Values estimated by a neural network for materials that may not exist:

[ML-r²SCAN+rVV10] F6Hf4O27Pb9Zr2 (space group P-1): effective mass of electrons = 0.4 m_0
[ML-r²SCAN+rVV10] a-SiO2–Al2O3–Na2O (91.9 mol% SiO2, 5.4 mol% Al2O3, 2.7 mol% Na2O) (remark: a learned potential made the glass): dens. = 2.3 g/cm^3
[ML-r²SCAN] CaV2 intermetallic (space group I4/mmm): predicted electronic band gap = 0.0 eV
[ML-r²SCAN] Ba4GeSi (space group R-3m): effective mass of electrons = 0.3 m_0
[ML-r²SCAN] RhTe on AlN(10-10): interface energy E_int = 2.1 J/m^2
[ML-r²SCAN] fcc Ge, dilute S impurity: solution energy relative to the elemental solute = 0.3 eV
[ML-r²SCAN] (001) Cd2Ge2P3Sb surface (space group C2): surface energy = 0.6 J/m^2
[ML-HSE06] InAl2N3 (indium aluminum nitride) (space group Cc): predicted electronic band gap = 3.3 eV
[ML-r²SCAN+rVV10 with HSE06 band edges] cubic CdSe(111)A/CuGaS2(101) interface: ΔE_v (film relative to the substrate) = -0.3 eV
[ML-r²SCAN] a-SiO2/a-HfO2 heterostructure with a ternary oxide interlayer of 50 cation% Nd and 50 cation% Gd (remark: a learned potential made the glass; this method failed a lab check; the HfO2 is largely crystalline): V_th shift = -0.52 V
[ML-r²SCAN+rVV10] film of Cd(0001) on MnP-type NiSi(011) (remark: this method failed a lab check): work of separation = 1.6 J/m^2
[ML-r²SCAN with HSE06's shift] a-Ga29Ag21Se23S27 (at.%) (remark: a learned potential made the glass; this method failed a lab check): predicted optical band gap (Tauc) = 1.6 eV